Estimated by a model fitted to DFT

According to ML-predicted r2SCAN+rVV10, F-43m CdSe(111)A on Fm-3m Mg2Ge(111) has a work of separation of 1.13 J/m².

According to ML-predicted r2SCAN+rVV10, trigonal SrMg2N2(0001)/trigonal SrMg2Sb2(0001) has a work of separation of 0.99 J/m².

At the ML-predicted r2SCAN+rVV10 level, MAX-phase Ti2GaN(0001)/cubic Rb2Se(110) (remark: this method failed a lab check: work of separation) shows a work of separation of 1.05 J/m².

At the ML-predicted r2SCAN+rVV10 level, tetragonal Nb3B2(111)/β-ThCl4(101) (remark: this method failed a lab check: work of separation) shows a work of separation of 1.5 J/m².

At the ML-predicted r2SCAN+rVV10 level, Al3Sc(111) bonded to VC(001) (remark: this method has passed no lab check, and failed one on pairs that react) shows a work of separation of 2.25 J/m².

At the ML-predicted r2SCAN+rVV10 level, antifluorite Ir2P(110)/B1 HoS(100) shows a work of separation of 2.48 J/m².

At the ML-predicted r2SCAN+rVV10 level, hexagonal Nd(0001)/body-centered cubic Mo(110) shows a work of separation of 3.27 J/m².

According to ML-predicted r2SCAN+rVV10, orthorhombic Ru5Si3(010)/cubic Ge(111) (remark: this method failed a lab check: work of separation) has a work of separation of 2.74 J/m².

At the ML-predicted r2SCAN+rVV10 level, Pnma IrSi(010) on P-6m2 GaSe(0001) (remark: this method failed a lab check: work of separation) shows a work of separation of 0.62 J/m².

At the ML-predicted r2SCAN+rVV10 level, Pm-3m SrTl(110) on Pm-3m Ca3SnO(110) (remark: this method failed a lab check: work of separation) shows a work of separation of 0.8 J/m².

According to ML-predicted r2SCAN+rVV10, face-centered cubic Al(111)/SiO2(100) (P4_12_12) (remark: this method failed a lab check: work of separation) has a work of separation of 2.04 J/m².

According to ML-predicted r2SCAN+rVV10, I4/mmm Ba2ZrO4(001) on I4/mmm Sr2TiO4(001) has a work of separation of 0.68 J/m².

At the ML-predicted r2SCAN+rVV10 level, Pnnm CuSe2(101) on P42/mnm MnO2(100) (remark: this method failed a lab check: work of separation) shows a work of separation of 0.67 J/m².

At the ML-predicted r2SCAN+rVV10 level, face-centered cubic Au(110)/trigonal Mg3Sb2(10-11) (remark: this method failed a lab check: work of separation) shows a work of separation of 1.58 J/m².

According to ML-predicted r2SCAN+rVV10, cubic ZrIr3(110)/tetragonal Sr2TiO4(001) (remark: this method failed a lab check: work of separation) has a work of separation of 1.92 J/m².

According to ML-predicted r2SCAN+rVV10, ζ-Fe2N-type W2C(010)/cubic LuMg(110) has a work of separation of 4.01 J/m².

According to ML-predicted r2SCAN+rVV10, tetragonal Si3Ge(110) [diamond structure (100)]/cubic GaAs(110) has a work of separation of 1.39 J/m².

At the ML-predicted r2SCAN+rVV10 level, W(110) on ZrO2(−111) (baddeleyite structure) (remark: this method failed a lab check: a work of adhesion's change between two substrates) shows a work of separation of 1.83 J/m².

At the ML-predicted r2SCAN+rVV10 level, TiSi2(010) (Cmcm)/MgCu2-type HfMo2(100) shows a work of separation of 4.24 J/m².

According to ML-predicted r2SCAN+rVV10, cubic BaSnO3(110)/spinel ZnRh2O4(100) has a work of separation of 1.54 J/m².

According to ML-predicted r2SCAN+rVV10, tetragonal TaMoN(001)/tetragonal KAlF4(001) (remark: this method failed a lab check: work of separation) has a work of separation of 0.21 J/m².

At the ML-predicted r2SCAN+rVV10 level, W(110) on Na2O(110) (antifluorite structure) (remark: this method failed a lab check: a work of adhesion's change between two substrates) shows a work of separation of 1.55 J/m².

At the ML-predicted r2SCAN+rVV10 level, Pnma IrSi(010) on Cmcm SrSn(010) shows a work of separation of 1.62 J/m².

At the ML-predicted r2SCAN+rVV10 level, I41/amd Mo2N(101) on I-42m Cu2CdSiTe4(001) (remark: this method failed a lab check: work of separation) shows a work of separation of 2.8 J/m².